Surrogate-model predictions for known or invented materials.

crystal; space group; case; method; ionization potential [eV]
aluminum antimonate (AlSbO4); #13; (110) face, from the bulk band edges; ML-DFT-HSE06; 9.4